Surrogate-model predictions

ML-estimated r2SCAN+rVV10 predicts that a trigonal PtSe₂(0001)/trigonal GaAsO₄(0001) stack (remark: this method failed a lab check: work of separation) has a work of separation of 0.4 J/m².
ML-estimated r2SCAN+rVV10 gives a FeB-type TiB(101)/rhombohedral Sr₂NBr(0001) stack (remark: this method failed a lab check: work of separation) a work of separation of 0.9 J/m².
ML-estimated r2SCAN+rVV10 gives P63/mmc Mg(0001) on Pm-3m VRh3(100) a work of separation of 3.5 J/m².
ML-estimated r2SCAN+rVV10 predicts that a hexagonal Zr₅Ge₃(0001)/hexagonal PbI₂(0001) stack (remark: this method failed a lab check: work of separation) has a work of separation of 1.5 J/m².
ML-estimated r2SCAN+rVV10 predicts that P6/mmm FeSn(0001) on P63/mmc Mg(0001) has a work of separation of 2.2 J/m².
ML-estimated r2SCAN+rVV10 predicts that a hexagonal Co(0001)/orthorhombic MoO₃(100) stack (remark: this method failed a lab check: work of separation) has a work of separation of 1.4 J/m².
ML-estimated r2SCAN+rVV10 gives a monoclinic CoGe(001)/hexagonal Mg(0001) stack a work of separation of 2.3 J/m².
ML-estimated r2SCAN+rVV10 predicts that an α-Ti₃SiC₂(0001)/rhombohedral RbLaSe₂(101̄4) stack (remark: this method failed a lab check: work of separation) has a work of separation of 1.4 J/m².